A fitted model's guesses for possibly hypothetical materials (not first-principles results):

ML-hybrid DFT (HSE06) run on trigonal Na3BS3(10-12) surface (space group No. 152), from the bulk band edges finished: VBM depth below vacuum = 4.99 eV
ML-r2SCAN with HSE06 band edges run on wurtzite-stannite HgCu2SiS4, mercury antisite on the copper site, in the growth regime where the defect forms most readily (remark: further charges may be stable) finished: ΔHf (EF = E_VBM + Eg/2) = 0.56 eV